hexagonal molybdenum vanadium germanide MoVGe2 (P-6m2) by ML-r2SCAN meta-GGA → estimated VBM–CBM gap 0.00 eV
1L GeSe/Mo(110) by ML-r²SCAN+rVV10 with HSE06 band edges (remark: this method failed a lab check) → n-type barrier height 0.96 eV
monolayer PtSe2 on Rh(111) by ML-r²SCAN+rVV10 → rigid work of separation 1.84 J m⁻²
fluorite-type PtIn2(111)/cubic HfO2(111) stack by ML-r²SCAN+rVV10 (remark: this method failed a lab check) → interfacial work of separation 0.55 J m⁻²
orthorhombic Zn-Au-Sn compound ZnAu2Sn (Pmmn) by ML-r2SCAN meta-GGA → bulk modulus K 96 GPa
Pt(111) on top of tugarinovite-structured MoO2(100) by ML-r²SCAN+rVV10 (remark: this method failed a lab check) → interfacial work of separation 1.72 J m⁻²
La3CoAlS7 (P63) by ML-r2SCAN meta-GGA → valence-band hole effective mass 4.8 mₑ
tetragonal Mg-Zr-Al compound Mg2ZrAl3 (P4/mmm) by ML-r2SCAN meta-GGA → shear modulus G 50 GPa
CeO2 (Pa-3), O migration by the vacancy mechanism, path: the easiest by ML-r²SCAN on a learned potential's paths → migration energy barrier 0.54 eV
trigonal CdZn3Be2Se4S2 (P3m1), antimony dopant on a selenium site by ML-r²SCAN+rVV10 with HSE06 band edges (remark: further charges may be stable) → (1+/0) charge transition level above the VBM 0.42 eV
cubic NaCl(100)/α-Mg3Sb2(10-11) heterointerface by ML-r²SCAN+rVV10 with HSE06 band edges → VBO (NaCl − Mg3Sb2) -4.84 eV
La3Pd7Ag2 (R-3m), (02-27) surface by ML-r2SCAN meta-GGA → DFT-r2SCAN adsorption energy of atomic oxygen -1.70 eV
Ta6ReGe (P-6m2) by ML-r2SCAN meta-GGA → estimated VBM–CBM gap 0.00 eV
amorphous Sb62Ta38 oxide by ML-HSE06 hybrid DFT (remark: a learned potential made the glass) → estimated band gap (tail states included) 3.90 eV
I4/mmm WSi2(001) on R-3m GeSb2Te4(0001) by ML-r²SCAN+rVV10 with HSE06 band edges (remark: this method failed a lab check) → n-type barrier height -0.03 eV
trigonal Ge3TeSe2 (P3m1) by ML-r²SCAN and r²SCAN+rVV10 → high-frequency dielectric constant ε∞ 29.1
hexagonal Al3BC (P63cm), (11-20) facet by ML-r2SCAN meta-GGA → ionisation energy 3.87 eV
InAs–InGaSb (In content 12.5%) heterointerface, (001) orientation, at the in-plane lattice constant of Al0.6875Ga0.3125Sb by ML-HSE06+SOC (remark: this method failed a lab check) → VBO (InAs − In0.125Ga0.875Sb) -0.55 eV
In0.1875Ga0.8125Sb/In0.4375Al0.5625Sb on AlSb(110) by ML-HSE06+SOC (remark: this method failed a lab check) → CBO (In0.4375Al0.5625Sb − In0.1875Ga0.8125Sb) 0.54 eV
hexagonal Cr3GeB4 (P-6m2), (11-20) facet by ML-r2SCAN meta-GGA → surface energy 2.25 J m⁻²
β-(In0.125Ga0.875)2O3–β-(Al0.625Ga0.375)2O3 heterointerface, (−201) orientation, at the in-plane lattice constant of β-Ga2O3 by an ML model of a dielectric-dependent hybrid+SOC (remark: this method failed a lab check) → CBO (β-Al1.25Ga0.75O3 − β-In0.25Ga1.75O3) 1.06 eV
LaGa0.75Sc0.25O3–Ca0.5Pb0.5Hf0.25Ge0.75O3 heterointerface, (001) orientation, at the in-plane lattice constant of LSAT by an ML model of a dielectric-dependent hybrid+SOC (remark: this method failed a lab check) → VBO (LaGa0.75Sc0.25O3 − Ca0.5Pb0.5Hf0.25Ge0.75O3) -1.12 eV
amorphous Al72Ag20Zr8 oxide by ML-r2SCAN meta-GGA (remark: a learned potential made the glass) → dielectric constant κ (static) 10.7
amorphous La51Nb36Hf13 oxide by ML-r²SCAN+rVV10 (remark: a learned potential made the glass) → E 84 GPa
triclinic Zn4Si3SnAs6P2 (P-1), temperature: 300 K by ML-r²SCAN+rVV10 → lattice contribution to thermal conductivity in the isotopically pure limit 15.2 W/mK
Ce2Y4Cu3Si2Ni (P4/nmm) by ML-r2SCAN meta-GGA → estimated VBM–CBM gap 0.00 eV
amorphous 66.7SiO2–25.3B2O3–8Li2O (mol%) by ML-r2SCAN meta-GGA (remark: a learned potential made the glass) → dielectric constant κ (static) 4.19
amorphous 96ZrO2–4CaO (mol%) by ML-r²SCAN+rVV10 (remark: a learned potential made the glass) → density ρ 5.42 g/cc
Pd in Ir at 400 K by ML-r2SCAN meta-GGA → free energy change per solute atom on segregation from the bulk to grain boundaries -0.36 eV
orthorhombic lanthanum zirconium fluoride LaZrF7 (Cmme) by ML-r2SCAN meta-GGA → formation enthalpy -3.92 eV/atom
Al0.6875Ga0.3125P0.0625Sb0.9375–InAsSb (Sb content 25%) heterointerface, (001) orientation, at the in-plane lattice constant of InAs by ML-HSE06+SOC (remark: this method failed a lab check) → VBO (Al0.6875Ga0.3125P0.0625Sb0.9375 − InAs0.75Sb0.25) -0.01 eV
fcc Al(111)/cubic GaAs(110) stack by ML-r²SCAN+rVV10 (remark: this method failed a lab check) → interfacial work of separation 0.92 J m⁻²